# Learned estimates of DFT results

| crystal | symmetry | functional | phonon contribution to the Helmholtz free energy (T = 600 K) [meV/atom] |
|---|---|---|---|
| Al22As15Li7Te15 | #115 | ML-r2SCAN+rVV10 | -135 |
| S2TeTm2 | #109 | ML-r2SCAN+rVV10 | -176 |